Estimates for ideal, clean interfaces

At the ML-r2SCAN+rVV10 level, the Fdd2 Sr3As4(110)/I-42d CdSnAs2(100) interface shows a work of separation of 0.9 J m-2.
At the ML-r2SCAN+rVV10 level, the Fm-3m PbSe(100)/Pnma ThS2(001) interface shows a work of separation of 0.7 J m-2.
According to ML-r2SCAN+rVV10, the P6_3/mmc Nb4AlC3(0001)/P6_3/mmc Ti3Al(0001) interface has a work of separation of 4.5 J m-2.
According to ML-r2SCAN+rVV10, Pm-3m BaNbO3(100) on Fm-3m Na2Te(110) (remark: this method failed a lab check: work of separation) has a work of separation of 0.6 J m-2.